Approximate values from a learned model for known or invented materials (not first-principles results)

| compound | space group | method | real permittivity ε′ at 633 nm |
|---|---|---|---|
| LaC2Ga | I213 | ML-r²SCAN | 2.8 |
| tetragonal LaCo₂Al₉ | I4₁/amd | ML-r²SCAN | -1.6 |
| Nb2Rh3Ge | P63/mmc | ML-r²SCAN | -0.1 |
| hexagonal Sr₂ScIn₆ | P6/mmm | ML-r²SCAN | -5.8 |
| hexagonal Sr₃Ga₅ | P6₃/mmc | ML-r²SCAN | 3.0 |
| monoclinic Tl₅Li₁₄Te₁₀ | C2/m | ML-r²SCAN | 8.4 |
| monoclinic NbZn₇Co | Pm | ML-r²SCAN | 3.9 |
| monoclinic CuGaSi₂ | C2/m | ML-r²SCAN | 10.5 |
| CrNiPd | I4mm | ML-r²SCAN | -6.8 |
| tetragonal InPd₂Zn₃ | P4/mmm | ML-r²SCAN | -16.2 |
| orthorhombic NbZr₂ | Cmcm | ML-r²SCAN | -5.5 |
| orthorhombic Ti₂Ni₃Ge₄ | Cmce | ML-r²SCAN | 2.5 |